Rough figures, taken from calculations and perturbed at random

Si-I, first-neighbour pair formed by Ga occupying one Si site and In at a site normally held by Si | approximate HSE06 | neutral complex dissociation energy 1.1 eV
Hf0.5Zr0.5O2 in hafnia's polar orthorhombic form, with Hf and Zr in alternate (001) planes, Mg_Hf-N_O complex | approximate HSE06 (remark: the host may rearrange around Mg_Hf–N_O(0); the host may rearrange around Mg_Hf(0)) | neutral binding energy 2.82 eV
monoclinic ZrO2, first-neighbour pair formed by an extra F atom between lattice sites and Ti occupying one Zr site | approximate HSE06 (remark: Ti_Zr–F_i can rearrange into a lower defect; F_i can rearrange into a lower defect) | complex binding energy, Ti_Zr(0) + F_i(-1) → Ti_Zr–F_i(-1) 0.16 eV
wurtzite GaN (space group P63mc), 1NN complex of a single B atom replacing Ga with one F atom in an interstitial position | approximate HSE06 (remark: B_Ga–F_i can rearrange into a lower defect; F_i can rearrange into a lower defect) | binding energy in the neutral charge state 1.12 eV
monoclinic HfO2 (space group P21/c), complex of the In_Hf substitutional defect and Ca at a site normally held by Hf at nearest-neighbour separation | approximate HSE06 | energy gain upon Ca_Hf(-2) + In_Hf(-1) → Ca_Hf–In_Hf(-3) -0.59 eV
zinc-blende InP, O on P's site next to a vacancy of In | approximate HSE06 (remark: O_P–v_In(+2) can rearrange into a lower defect; O_P–v_In can rearrange into a lower defect; the host may rearrange around O_P–v_In(+2); v_In(0) can rearrange into a lower defect; the host may rearrange around v_In(0); v_In can rearrange into a lower defect) | complex binding energy for total charge +2 1.51 eV
monoclinic Ga2O3, missing O atom beside a C atom occupying an O site | approximate HSE06 | binding energy (positive if they attract) (Fermi level at mid-gap) -0.23 eV
wurtzite AlN (space group P63mc), Si on Al's site next to Y on Al's site | approximate HSE06 | energy gain upon Si_Al(-1) + Y_Al(0) → Si_Al–Y_Al(-1) 0.89 eV
HfSiO4 (space group I41/amd), one P atom in place of a host Si atom directly beside P at a site normally held by Si | approximate HSE06 (remark: some electrons of P_Si–P_Si(-6) may be the host's own; P_Si–P_Si(-6) may not be converged; the host may rearrange around P_Si–P_Si(-6); some electrons of P_Si(-3) may be the host's own) | binding energy for P_Si(-3) + P_Si(-3) → P_Si–P_Si(-6) -0.54 eV
hexagonal La2O3, one Ge atom in place of a host La atom immediately neighbouring the O interstitial | approximate HSE06 (remark: some electrons of Ge_La–O_i(-5) may be the host's own; the host may rearrange around Ge_La–O_i(-5)) | defect-pair binding energy for Ge_La(-3) + O_i(-2) → Ge_La–O_i(-5) -0.11 eV
bulk hexagonal BN, interstitial H atom adjacent to B occupying one N site | approximate HSE06 | binding energy (positive if they attract) (B_N(-1) + H_i(+1) → B_N–H_i(0)) 2.9 eV
Cu2O (space group Pn-3m), Na at a site normally held by Cu adjacent to Cl on the O sublattice | approximate HSE06 (remark: Cl_O–Na_Cu(-1) has rearranged away from the named sites; the host may rearrange around Cl_O(-1)) | charge-conserving binding energy for Cl_O(-1) + Na_Cu(0) → Cl_O–Na_Cu(-1) 0.73 eV
α-Al2O3, one Ga atom in place of a host Al atom and one F atom in place of a host O atom side by side | approximate HSE06 | fixed-charge binding energy for F_O(+1) + Ga_Al(0) → F_O–Ga_Al(+1) 0.27 eV
quartz-type GeO2, P on Ge's site next to interstitial H | approximate HSE06 (remark: the host may rearrange around P_Ge–H_i(0)) | neutral complex dissociation energy 1.44 eV
α-quartz SiO2, nearest-neighbour pair of interstitial Na and Zr on the Si sublattice | approximate HSE06 (remark: the host may rearrange around Zr_Si–Na_i(-1); the host may rearrange around Na_i(-1)) | binding energy of the pair in charge state -1 0.9 eV
diamond-cubic Ge, interstitial F atom adjacent to As substituting for Ge | approximate HSE06 | neutral complex dissociation energy 0.97 eV
3C-SiC (space group F-43m), substitutional Al on the Si site in the first coordination shell of B on the C sublattice | approximate HSE06 (remark: Al_Si(0) may not be converged) | binding energy (positive if they attract) (Fermi level at the valence band's top) 0.95 eV
anatase TiO2, substitutional Mg on the Ti site and Al at a site normally held by Ti side by side | approximate HSE06 (remark: the host may rearrange around Al_Ti–Mg_Ti(+1); a lower state of Al_Ti–Mg_Ti(+1) may be missing; the host may rearrange around Al_Ti(+1); the host may rearrange around Mg_Ti(+2)) | binding energy (positive if they attract) (Fermi level at the host's own trapped hole's level) 1.56 eV
crystalline InGaZnO4, with Ga and Zn ordered in rows, interstitial F beside Sn on the Ga site | approximate HSE06 (remark: F_i can rearrange into a lower defect) | binding energy (positive if they attract) (between neutral defects) 3.31 eV
β-Si3N4, C on N's site next to interstitial O | approximate HSE06 (remark: the host may rearrange around C_N–O_i(-3); the host may rearrange around O_i(-2)) | binding energy of the pair in charge state -3 -0.93 eV
rutile SnO2 (space group P42/mnm), F on O's site next to a vacancy of Sn | approximate HSE06 (remark: the host may rearrange around F_O–v_Sn(0); F_O–v_Sn can rearrange into a lower defect; the host may rearrange around v_Sn(-1); v_Sn can rearrange into a lower defect) | binding energy of the pair in charge state 0 2.12 eV
bixbyite In2O3 (space group Ia-3), Sn-on-In substitution directly beside one C atom in place of a host O atom | approximate HSE06 (remark: C_O–Sn_In(+7) has rearranged away from the named sites; C_O–Sn_In(+7) may not be converged; C_O(+6) may not be converged) | fixed-charge binding energy (q = +7) -2.11 eV
C (space group Fd-3m), nearest-neighbor pair of Sn substituting for C and B on the C site | approximate HSE06 | stabilization energy of the pair in B_C(-1) + Sn_C(0) + h⁺ → B_C–Sn_C(0) 1.59 eV
In0.5Ga0.5As, with In and Ga in alternate (001) planes (the real alloy is mostly random), sulfur on the arsenic site paired with a vacant gallium site | approximate HSE06 (remark: S_As–v_Ga(0) may not be converged; v_Ga can rearrange into a lower defect) | E_B (neutral) 1.29 eV
rock-salt MgO, substitutional Ga on the Mg site directly beside the Sc-on-Mg substitution | approximate HSE06 | binding energy (attraction positive) for Ga_Mg(+1) + Sc_Mg(+1) → Ga_Mg–Sc_Mg(+2) -0.66 eV
bulk 2H-MoS2, P-on-S substitution in the first coordination shell of the W-on-Mo substitution | approximate HSE06 | binding energy, neutral complex from neutral partners -0.27 eV